README: all listed values are machine-learned estimates of what the stated method would give and should not be cited as calculations or measurements. Some random noise has been added.

As for In(101) on ZrC(001) with an amount of N equivalent to 1/2 ML between them (remark: not checked against measurements), the relaxed separation work with ML-predicted r2SCAN comes out at 0.8 J/m².
We consider Ta₂C(01-11) covered first with 12.2 atoms/nm² of O and then with Ba(110) (remark: this method has passed no lab check, and failed one on pairs that react), for which the ML-predicted r2SCAN+rVV10 relaxed separation work is about 3.2 J/m².
The value we adopt for the ML-predicted r2SCAN+rVV10 relaxed separation work (lower of the values for leaving the impurity on the film or on the substrate) of the Au(001)/Si-ended CoSi(111) junction incorporating 0.62 ML of Cl (remark: this method has passed no lab check, and failed one on pairs that react) is about 0.4 J/m².
Next is Cu(111) deposited over F at an areal density of 5.8 nm^-2 on Ta-ended tungsten carbide-structured TaN(0001) (remark: not checked against measurements), where ML-predicted r2SCAN puts the relaxed work of adhesion at 1.38 J/m².
ML-predicted r2SCAN | Ag(111) on Ti-ended Ti₅Si₃(0001) with Cl impurities at 8.4e14 cm⁻² between them (remark: not checked against measurements) | relaxed work of separation (cost per unit area of detaching the film, with the impurity on the more favourable face) | 0.1 J/m²
Checked the ML-predicted r2SCAN+rVV10 impurity-modified work of separation for a film of Ru(0001) on B-ended ZrB₂(0001) with 2/3 ML of Mn at the interface (remark: this method has passed no lab check, and failed one on pairs that react) and got about 5.4 J/m².
